Estimated by a model fitted to DFT

monoclinic HfO2 (space group P21/c), complex of the I_O substitutional defect and In occupying one Hf site at nearest-neighbour separation | ML-estimated HSE06 (remark: shallow levels aren't counted) | E(0/-2) − E_VBM 5.22 eV